Note: every value here is a machine-learned estimate of the named method's result; none was calculated or measured. Some random noise has been added.

For a vacant site bordered by one Al and three Zn in substitutional positions in diamond-cubic Ge (Fd-3m), the vacancy-dopant cluster binding energy (amount by which the neutral cluster lies below all its isolated neutral parts) expected from ML-estimated DFT-HSE06 is 2.9 eV.
With ML-estimated DFT-r2SCAN, the dopant segregation energy for Si occupying one Ge site sitting between the Ir₂Si film and the Ge(111) surface (remark: an idealized interface) is -0.40 eV.
In the case of a vacancy of O next to Li on Ce's site in ceria (CeO2) (Fm-3m), the Eb (energy released on pairing) for neutral pair from neutral constituents from ML-estimated DFT-HSE06 is about 3.9 eV.
For the interfacial work of separation for Sb(0001) in contact with CoSi(001) across an interface containing C at 1.50 monolayer coverage (remark: this method has passed no lab check, and failed one on pairs that react), the ML-estimated r²SCAN+rVV10 value is about 0.5 J m-2.
Turning to the Tl(0001)/W₂C(111) boundary decorated with 12.2 Cl atoms per square nanometre (remark: not checked against measurements), the ML-estimated DFT-r2SCAN work of adhesion (energy per area to part the interface into relaxed surfaces, leaving the impurity where the energy is lower) amounts to 1.0 J m-2.
ML-estimated DFT-r2SCAN puts the interfacial work of separation (both surfaces relaxed, impurity retained by the one that binds it more strongly) for a layer of Ag(001) on a substrate of tetragonal zirconia-type ZrO₂(101) with 13.2 atoms of Cl per square nanometre sandwiched between them (remark: not checked against measurements) at about 0.2 J m-2.
[ML-estimated DFT-r2SCAN] The relaxed separation work for Rh(111) on β-gallia-type Ga₂O₃(100) with Cr at an areal density of 7.6 nm^-2 trapped beneath the film (remark: not checked against measurements) is 1.7 J m-2.
